| crystal | symmetry | theory | formation energy from the elements [eV per atom] |
|---|---|---|---|
| Au2Cr8Pt | Immm, orthorhombic | ML-r2SCAN | 0.0 |